Machine-learning estimates for known or invented materials (not calculations)

Sr14ZnH4N8Cl2 (P-3m1) was studied in ML-r2SCAN, where its hole mass equals 16.2 m_e. Within ML-r2SCAN, barium dimolybdate (P4/mmm) is found to have a hole mass of 2.07 m_e. BiSbS3 (P21/m) was studied in ML-r²SCAN+rVV10, where its hole mass equals 0.79 m_e. CuP2O7 (P-1) was studied in ML-r²SCAN+U, where its hole mass equals 6.5 m_e. Within ML-r²SCAN+U+rVV10, Rb2CuCl4 (Cmce) is found to have a hole mass of 1.97 m_e. cesium silver indium bromide (Fm-3m) was studied in ML-r²SCAN+rVV10, where its hole mass equals 0.69 m_e. Sr3Ge2As4 (P21/c) was studied in ML-r²SCAN+rVV10, where its hole mass equals 0.78 m_e. Within ML-r²SCAN+rVV10, SrAu2SiSe4 (I222) is found to have a hole mass of 0.42 m_e. Na3MoN6O2 (P2/m) was studied in ML-r2SCAN, where its hole mass equals 6.8 m_e. Li2NiBr4 (Cmmm) was studied in ML-r²SCAN+U+rVV10, where its hole mass equals 1.66 m_e. BaHgBr4 (I41/amd) was studied in ML-r²SCAN+U+rVV10, where its hole mass equals 2.45 m_e. Within ML-r2SCAN, Ba3Hf2Br4O20 (Pm) is found to have a hole mass of 12.2 m_e. C7H7NS5 (P21/c) was studied in ML-r²SCAN+rVV10, where its hole mass equals 5.7 m_e. RaYIn2Se2Br2F5 (R3m) was studied in ML-r2SCAN, where its hole mass equals 1.89 m_e. Pb3La2Sn3S12 (Pmc21) was studied in ML-r2SCAN, where its hole mass equals 1.39 m_e. ScPSe4 (P-1) was studied in ML-r²SCAN+rVV10, where its hole mass equals 1.42 m_e.